# Machine-learning estimates for known or invented materials (not calculations)

formula; space group; case; functional; remark; result
Tl4SiF7; C2/m; -; ML-r²SCAN+U; -; electron effective mass 0.67 m_e
Ni3Ru on a-ZrO2; -; -; ML-r2SCAN meta-GGA; "a learned potential made the glass; this method failed a lab check"; effective work function 4.41 eV
MgCo2(AsO4)2; No. 14; temperature: 300 K; ML-r²SCAN+U; -; isotopically pure lattice thermal conductivity 4.2 W/(m K)
MgSiO3; C2/c; Cu on Mg's site; ML-HSE06 hybrid DFT; further charges may be stable; transition level above valence band (+1/0) 0.64 eV
Y2GeC; P63/mmc; -; ML-r2SCAN meta-GGA; -; shear modulus 55 GPa
Al2ZrO5; No. 63; -; ML-r2SCAN meta-GGA; -; shear modulus 86 GPa
monolayer antimonene on Cu(100); -; -; ML-r²SCAN+rVV10 with HSE06 band edges; this method failed a lab check; electron barrier 0.74 eV
monolayer MoSSe (Se side down) on PdBi2; -; -; ML-r²SCAN+rVV10 with HSE06 band edges; this method failed a lab check; electron barrier 0.51 eV